# Machine-learning estimates for materials that may not exist

formula; symmetry; method; result
MgYGe3; Cmcm; ML-DFT-r2SCAN; visible light transmittance of a 10 nm film 24.2 %
AlAs1−xSbx (x = 0.6875)/CdS0.4375Se0.1875Te0.375 heterojunction, (001) orientation, at the in-plane lattice constant of InP; -; ML-HSE06+SOC; estimated band gap of the first layer 1.35 eV
ZnNi6La2Si; C2/m; ML-DFT-r2SCAN; real part of the dielectric function at 633 nm -6.4
Rb4Ca3F10; I4/mmm; ML-DFT-r2SCAN; conduction-band effective mass parallel to the ab plane 0.52 m0
In2TeS2; P-43m; ML-r2SCAN+rVV10; ∂E_g/∂p 37 meV/GPa
Co4HfAs2; P4mm; ML-DFT-PBEsol; Young's modulus E 217 GPa
NbRb3F8; I4/mmm; ML-r2SCAN+U shifted to the HSE06 gap; estimated excess of the optical onset over the energy gap 0.478 eV
LiCo2Zr2; Immm; ML-DFT-r2SCAN; elastic tensor component C12 87 GPa
Cs2Zr7CI18; R-3; ML-r2SCAN+rVV10; DFT+SOC formation energy -1.22 eV atom⁻¹
ZnAg5Zr2B2; P4/mbm; ML-DFT-r2SCAN; mean imaginary part of the interband dielectric function from 800 to 2500 nm 38.8
NaY2AsS2; R-3m; ML-r2SCAN+rVV10; estimated min. direct gap 1.77 eV
SnCa2SiO4Br2; P-1; ML-r2SCAN+rVV10; Ranganathan–Ostoja-Starzewski anisotropy index 2.19